Predictions of a model fitted to DFT (not simulated directly)

formula & space group & system & method & remark & result \\
\hline
SnSeS & P21/c & (100) surface & ML-DFT (r2SCAN) & - & E$_{vac}$ − E$_{VBM}$ 6.50 eV \\
In0.375Al0.625P/In0.125Al0.625Ga0.25As0.5Sb0.5 on InP(001) & - & - & ML-HSE06+SOC & this method failed a lab check & conduction band offset of In$_{0.125}$Al$_{0.625}$Ga$_{0.25}$As$_{0.5}$Sb$_{0.5}$ with respect to In$_{0.375}$Al$_{0.625}$P 0.52 eV \\
a-Gd$_{0.8}$Al$_{0.2}$O$_{1.5}$ deposited on GaN & - & - & ML-r2SCAN with hybrid band edges & a learned potential made the glass; this method failed a lab check & electron tunneling barrier 1.65 eV \\
Ni$_{6}$Sn$_{2}$Si & P-62m & (11-20) surface & ML-DFT (r2SCAN) & - & workfunction 4.65 eV \\
ZnIn$_{2}$SiN$_{4}$ & Pc & (010) surface & ML-DFT (r2SCAN) & - & surface energy per unit area 1.61 J/m^2 \\
MgSSe (Se fraction 0.625)–In$_{0.8125}$Al$_{0.0625}$Ga$_{0.125}$As$_{0.5}$P$_{0.5}$ heterointerface, coherently strained to (001)-oriented Zn$_{0.25}$Cd$_{0.75}$Se & - & - & ML-HSE06+SOC & this method failed a lab check & valence band offset of MgS$_{0.375}$Se$_{0.625}$ with respect to In$_{0.8125}$Al$_{0.0625}$Ga$_{0.125}$As$_{0.5}$P$_{0.5}$ -1.64 eV \\
SrIO3N & Pc & - & ML-hybrid DFT (HSE06) & - & electronic contribution to the dielectric constant 3.00 \\
rhombohedral InF$_{3}$ (10-14)/monoclinic V$_{2}$Se$_{9}$ (110) heterointerface & - & - & ML-r2SCAN+rVV10 with HSE06 band edges & - & valence band offset of InF$_{3}$ with respect to V$_{2}$Se$_{9}$ -4.64 eV \\
trigonal PtS$_{2}$ (0001) covered by AlB2-type ThNi$_{2}$ (10-11) & - & - & ML-r2SCAN+rVV10 with HSE06 band edges & this method failed a lab check & Schottky barrier Φ$_{n}$ 0.65 eV \\
Li2RbSb & Pm & evaluated at temperature T = 300 K & ML-DFT (r2SCAN) & - & phonon thermal conductivity of the isotopically pure crystal 1.66 W/m-K \\
Fm-3m NdTe(100) on F-43m TaRuSb(110) & - & - & ML-r2SCAN+rVV10 with HSE06 band edges & this method failed a lab check; 4f levels left out & Schottky barrier Φ$_{n}$ 0.66 eV \\
amorphous SiO2/HfO2 with an oxide layer of 75% Gd and 25% Mg & - & - & ML-DFT (r2SCAN) & a learned potential made the glass; this method failed a lab check; the HfO2 is largely crystalline & threshold voltage shift -0.439 V \\
Re (0001)/Ta$_{2}$O$_{5}$ (100) interface & - & - & ML-r2SCAN+rVV10 & this method failed a lab check & work of separation (WoS) 1.38 J/m^2 \\
Ti$_{5}$Sn$_{2}$Ir$_{3}$Ru$_{3}$Rh$_{7}$ & R-3m & - & ML-DFT (r2SCAN) & - & estimated band gap 0.00 eV \\
Ag$_{5}$ScIn$_{4}$Se$_{10}$ & I-42d & - & ML-r2SCAN+rVV10 & - & hole effective mass 1.04 m_0 \\
KLiCdS2 & P3m1 & S on Cd's site, in the growth that favours it most & ML-r2SCAN+rVV10 with HSE06 band edges & further charges may be stable & formation energy (E$_{F}$ = E$_{g}$/2) 1.82 eV \\
Zr2Ta3Re & P63/mmc & (10-12) surface & an ML model of the study of adsorption in HSE06+D4 (starting from r2SCAN's structures) & - & H$_{2}$O adsorption energy (HSE06+D4) -1.22 eV \\
Ta$_{9}$Co$_{12}$Si$_{10}$Ge$_{5}$ & P-43m & - & ML-DFT (r2SCAN) & - & shear modulus G 108 GPa \\
film of Ti$_{3}$SiC$_{2}$ on Si (111) & - & - & ML-DFT (r2SCAN) & - & interface energy per unit area 0.47 J/m^2 \\
Cu (100)/1L MoSe$_{2}$ junction & - & - & ML-r2SCAN+rVV10 with HSE06 band edges & this method failed a lab check & Schottky barrier Φ$_{n}$ 0.67 eV \\
La$_{2}$Ag$_{2}$O$_{2}$TeSe & P4mm & substitutional europium impurity at the lanthanum site (Eu$_\text{La}$), in the growth that favours it most & ML-r2SCAN with HSE06 band edges & further charges may be stable & formation energy (E$_{F}$ = E$_{g}$/2) 0.03 eV \\
Mg$_{3}$MoO$_{6}$ & R-3 & - & ML-DFT (r2SCAN) & - & high-frequency dielectric constant ε$_{∞}$ (r2SCAN) 4.25 \\
Ca2ZnN2 & Ibam & (010) surface, from the bulk band edges & ML-r2SCAN+rVV10 & - & E$_{vac}$ − E$_{VBM}$ 2.82 eV \\
MAX-phase Ti$_{2}$AlN (0001)/bcc Li (110) interface & - & - & ML-r2SCAN+rVV10 & this method failed a lab check & work of interfacial separation 2.21 J/m^2 \\
Pd$_{2}$RhO$_{6}$ & P4$_{2}$/mnm & - & ML-DFT (r2SCAN) & without LO-TO splitting & highest phonon wavenumber at q = 0 (without LO–TO splitting) 687 cm^-1 \\
fcc gold & - & dilute Fe impurity & ML-DFT (r2SCAN) & - & solution energy referenced to the solute's elemental chemical potential 0.48 eV \\
Pa$_{3}$Sb$_{4}$ & I-43d & - & ML-r2SCAN, quasi-harmonic to first order & - & r2SCAN-calculated average linear thermal expansivity at T = 300 K 11.2 ×10⁻⁶ K⁻¹ \\
BaZn3Ga2 & C2/m & neutral Ga vacancy, Ga-rich & ML-DFT (r2SCAN) & - & energy of formation 1.08 eV \\
C$_{10}$H$_{11}$NO$_{2}$Se & P-1 & - & ML-r2SCAN+rVV10 & - & hole effective mass 6.3 m_0 \\
Nb4AlPt3 & Pmmm & - & ML-DFT (r2SCAN) & - & plasma frequency 5.56 eV \\
In$_{0.1875}$Al$_{0.75}$Ga$_{0.0625}$As$_{0.9375}$P$_{0.0625}$–InAlP (In fraction 0.9375) heterointerface, coherently strained to (001)-oriented GaAs & - & - & ML-HSE06+SOC & this method failed a lab check & conduction band offset of In$_{0.9375}$Al$_{0.0625}$P with respect to In$_{0.1875}$Al$_{0.75}$Ga$_{0.0625}$As$_{0.9375}$P$_{0.0625}$ -0.30 eV \\
magnesium nitrate & Pca2$_{1}$ & pair of N_Mg and Mg_N antisite defects, charge: 0 & ML-DFT (r2SCAN) & - & formation energy of a pair of neighbouring anti-site defects 5.20 eV \\